SnSb2Se5 (P1, #1) by ML-r2SCAN+rVV10 => formation energy per atom -0.27 eV per atom
Ti4Pt (R-3m, #166) by ML-DFT-r2SCAN => formation energy per atom -0.47 eV per atom
Ru2LaCa3Sr6O16 (Pmmn, #59) by ML-DFT-r2SCAN => formation energy per atom -2.66 eV per atom
CsGe7P15 (R3m, #160) by ML-r2SCAN+rVV10 => formation energy per atom -0.10 eV per atom
stannic carbonate (Sn(CO3)2) (Pa-3, #205) by ML-DFT-HSE06 => formation energy per atom -1.41 eV per atom
RhMoAs3 (P31m, #157) by ML-DFT-r2SCAN => formation energy per atom -0.32 eV per atom
W14Sn4B18N3 (P-31c) by ML-DFT-PBEsol => formation energy per atom -0.38 eV per atom
Cd6TeO6F6 (R-3, #148) by ML-DFT-r2SCAN => formation energy per atom -1.83 eV per atom